Neural-network predictions for possibly hypothetical materials (not calculations).

ML-r2SCAN meta-GGA run on NaZr₂N₃ in Cmcm, neutral vacant N site (VN), N-rich conditions finished: formation energy = 2.80 eV